Estimates, from a fitted model

The ML-estimated cell parameter c of Sc(MnGe)<sub>2</sub> (No. 139) is of order 12.72 Å.